Estimates, from a fitted model

For each compound: ML-estimated total thermal conductivity [W/(m K)]; ML-estimated melting temperature [kelvins]; ML-estimated Vickers hardness H_V [GPa]
SmNiAs, 8.3 1700 4.64
CdO0.99S0.01, 6.9 1600 3.71
nickel bromide NiBr, 10.9 850 1.15
dicesium selenide, 0.78 920 0.401
Sn4K2B2SbF19, 0.75 580 1.84
CoSbP0.05As0.95, 6.6 1300 8.3
Sc0.4Yb1.6Si2O7, 3.90 2100 10.7
zirconium yttrium oxide Zr0.7Y0.3O1.926, 3.02 2600 10.4
BaAg2GeTe4, 0.52 1000 1.33
cesium rubidium fluoride Cs0.2Rb0.8F, 1.02 1000 0.425
thallium palladium selenide Tl2Pd3Se4, 1.08 930 1.29
NaHoS2O8, 2.52 1200 3.35
rubidium strontium bromide Rb2SrBr4, 1.00 940 0.216
C1.83Ge1.17N4, 7.7 760 4.71
CeCu1.94Ni0.06Ge2, 15.7 1500 4.08
K3GaTe3, 0.81 920 0.93
barium lead gold iodide Ba2Pb2AuI11, 0.294 720 0.65
antimony monoiodide, 0.92 590 0.68
HfSbNi, 11.0 1800 5.2
potassium zinc nickel fluoride K4ZnNi2F10, 2.54 1200 1.91
Zr1.12Ir0.98Sb0.855Bi0.045, 7.4 2100 8.0
calcium erbium bismuth telluride Ca4ErBi3Te10, 0.62 1300 1.20
Si3N3.71O0.198S0.022 (Fd-3m), 29.2 2000 32.3
zirconium iridium cobalt antimonide Zr1.12Ir0.686Co0.294Sb0.9, 6.8 2000 8.2